Predictions of a model fitted to DFT for known or invented materials (not simulated directly).

- monolayer MoSe2 on Pb(100): ML-r²SCAN+rVV10 with HSE06 band edges (remark: this method failed a lab check) φBn 0.5 eV
- NiBi₄OF₁₆ (#70): ML-r²SCAN and r²SCAN+rVV10 static dielectric constant κ 13
- hexagonal WS₂ (0001)/cubic Li₂Se (111) heterojunction: ML-r²SCAN+rVV10 with HSE06 band edges VBO (WS₂ relative to Li₂Se) -0.4 eV
- YZn11Si (C2/m): ML-r²SCAN, quasi-harmonic to first order r²SCAN orientation-averaged coefficient of linear thermal expansion at room temperature 19 10⁻⁶/K
- In–Si–Zn–O glass (34.97 at.% In, 3.93 at.% Si, 0.39 at.% Zn and 60.71 at.% O): ML-r2SCAN (remark: a learned potential made the glass) static relative permittivity εr 15
- Si₅O₄Se₆ (#82): ML-r2SCAN estimated energy gap 3.4 eV
- bcc chromium metal, dilute Mn dopant: ML-r2SCAN E_sol relative to the pure solute element 0.3 eV
- NdLa₃S₆ (#11): ML-r2SCAN (remark: without LO-TO splitting) maximum zone-center phonon frequency (no LO-TO splitting) 318 cm⁻¹
- Zn₃In₆Si₆Te₆S₁₄ (#1): ML-r²SCAN and r²SCAN+rVV10 high-frequency relative permittivity 7.0
- La3Mg7Tl4 (P-4m2), (001) surface: ML-r2SCAN work function φ 3.1 eV
- GeTeSe glass (atomic ratio Ge:Te:Se = 27:36:37): ML-r²SCAN with HSE06's shift (remark: a learned potential made the glass; this method failed a lab check) estimated band gap energy by the Tauc method 1.0 eV
- Sn4GaAs5 (I-4), (312) surface: ML-r²SCAN+rVV10 γ_surf 0.6 J m-2